Machine-learning estimates, not calculations

hexagonal AlB$_2$(10$\bar{1}$1)/zinc-blende AlSb(100) junction by ML-predicted r2SCAN+rVV10 (remark: this method failed a lab check: work of separation) → interfacial work of separation 1.41 J m⁻²
I4/mcm CoSn2(101) on P-3m1 Hf2N2S(0001) by ML-predicted r2SCAN+rVV10 (remark: this method failed a lab check: work of separation) → interfacial work of separation 0.82 J m⁻²
P6/mmm ThIr5(0001) on I4/mmm TiH2(101) by ML-predicted r2SCAN+rVV10 → interfacial work of separation 4.43 J m⁻²
monoclinic Nb$_6$C$_5$(021)/cubic LaRu$_2$(111) junction by ML-predicted r2SCAN+rVV10 → interfacial work of separation 3.41 J m⁻²
cubic CuBr(110)/tetragonal CdSiAs$_2$(110) junction by ML-predicted r2SCAN+rVV10 → interfacial work of separation 0.84 J m⁻²
rhombohedral RbHoO$_2$(10$\bar{1}$1)/cubic Rb$_2$O(111) junction by ML-predicted r2SCAN+rVV10 → interfacial work of separation 0.47 J m⁻²
Pm-3m LiTl(100) on P63/mmc Hf2S(10-12) by ML-predicted r2SCAN+rVV10 → interfacial work of separation 2.38 J m⁻²
P63/mmc Re(0001) on Fm-3m Pt(110) by ML-predicted r2SCAN+rVV10 → interfacial work of separation 4.62 J m⁻²
monoclinic TaAs$_2$(20$\bar{1}$)/cubic CoGa(110) junction by ML-predicted r2SCAN+rVV10 → interfacial work of separation 2.11 J m⁻²
Ir(111) on CoSi(001) (FeSi structure) by ML-predicted r2SCAN+rVV10 (remark: this method has passed no lab check, and failed one on pairs that react) → interfacial work of separation 4.14 J m⁻²
Ti-terminated Ti$_3$SiC$_2$(0001) with a Pd(111) overlayer by ML-predicted r2SCAN+rVV10 (remark: this method has passed no lab check, and failed one on pairs that react) → interfacial work of separation 5.64 J m⁻²
hexagonal Mo$_2$GaC(0001)/tetragonal Ti$_2$N(110) junction by ML-predicted r2SCAN+rVV10 → interfacial work of separation 4.53 J m⁻²
CrB-type TaB(111)/rhombohedral GeTe(11$\bar{2}$0) junction by ML-predicted r2SCAN+rVV10 (remark: this method failed a lab check: work of separation) → interfacial work of separation 2.05 J m⁻²
rhombohedral Ni$_3$Se$_2$(10$\bar{1}$1)/zinc-blende BeTe(100) junction by ML-predicted r2SCAN+rVV10 (remark: this method failed a lab check: work of separation) → interfacial work of separation 0.62 J m⁻²
Pnma Ru2Si(010) on P63/mmc AlTi4N3(0001) by ML-predicted r2SCAN+rVV10 → interfacial work of separation 5.63 J m⁻²
tetragonal InGaAs$_2$(100) [zincblende (110)]/SiO$_2$(100) (I$\bar{4}$2d) junction by ML-predicted r2SCAN+rVV10 → interfacial work of separation 1.09 J m⁻²
rhombohedral NiS(11$\bar{2}$0)/monoclinic Y$_2$Si$_2$O$_7$(110) junction by ML-predicted r2SCAN+rVV10 (remark: this method failed a lab check: work of separation) → interfacial work of separation 0.7 J m⁻²
hexagonal WC(11$\bar{2}$0)/cubic LaSn$_3$(100) junction by ML-predicted r2SCAN+rVV10 → interfacial work of separation 2.97 J m⁻²
bcc W(110)/tetragonal ZrO$_2$(100) junction by ML-predicted r2SCAN+rVV10 (remark: this method failed a lab check: work of separation) → interfacial work of separation 2.02 J m⁻²
cubic BaSnO$_3$(110)/rhombohedral KPrS$_2$(10$\bar{1}$4) junction by ML-predicted r2SCAN+rVV10 → interfacial work of separation 0.93 J m⁻²
tetragonal HgI$_2$(001)/cubic Sc$_2$O$_3$(100) junction by ML-predicted r2SCAN+rVV10 → interfacial work of separation 0.8 J m⁻²
P21/m ZrTe3(001) on I-42d ZnSnAs2(110) by ML-predicted r2SCAN+rVV10 (remark: this method failed a lab check: work of separation) → interfacial work of separation 0.38 J m⁻²
wurtz-stannite Cu$_2$ZnSiS$_4$(010)/β-Zr$_2$N$_2$S(0001) junction by ML-predicted r2SCAN+rVV10 → interfacial work of separation 1.09 J m⁻²
cubic Yb(100)/tetragonal Hf$_5$Te$_4$(110) junction by ML-predicted r2SCAN+rVV10 → interfacial work of separation 1.32 J m⁻²
C15 MgCu$_2$(111)/rhombohedral Bi$_2$Te$_2$Se(0001) junction by ML-predicted r2SCAN+rVV10 (remark: this method failed a lab check: work of separation) → interfacial work of separation 1.02 J m⁻²
Pm-3m ScRh3(100) on P6322 Ni3N(0001) by ML-predicted r2SCAN+rVV10 → interfacial work of separation 4.37 J m⁻²
R-3m PtCoO2(11-20) on Immm RbO(013) by ML-predicted r2SCAN+rVV10 (remark: this method failed a lab check: work of separation) → interfacial work of separation 0.42 J m⁻²
γ′-Cu$_3$Al(100)/tetragonal GeO$_2$(101) junction by ML-predicted r2SCAN+rVV10 (remark: this method failed a lab check: work of separation) → interfacial work of separation 1.92 J m⁻²
I4/mmm In(110) on I41/a SrWO4(001) by ML-predicted r2SCAN+rVV10 (remark: this method failed a lab check: work of separation) → interfacial work of separation 0.38 J m⁻²
P4132 Mo3Al2C(110) on Fd-3m Ag2MoO4(110) by ML-predicted r2SCAN+rVV10 (remark: this method failed a lab check: work of separation) → interfacial work of separation 2.52 J m⁻²
hcp Lu(10$\bar{1}$1)/cubic TiRu(110) junction by ML-predicted r2SCAN+rVV10 → interfacial work of separation 3.62 J m⁻²
Heusler Co$_2$MnSn(100)/cubic CrN(100) junction by ML-predicted r2SCAN+rVV10 (remark: this method failed a lab check: work of separation) → interfacial work of separation 3.53 J m⁻²